Machine-learning estimates, not calculations

1. 3C-carborundum (space group F-43m, cubic), diffusion of interstitial lutetium, 3+ charge state: ML-estimated r2SCAN meta-GGA migration barrier 2.28 eV
2. ferroelectric orthorhombic hafnium dioxide, defect pair of carbon on the hafnium site and indium on the hafnium site: estimated HSE06 hybrid DFT association energy (neutral defects, positive means attraction) 0.94 eV
3. wurtzite aluminium nitride, defect pair of phosphorus on the aluminum site and the aluminum self-interstitial: estimated HSE06 hybrid DFT association energy (neutral defects, positive means attraction) 4.41 eV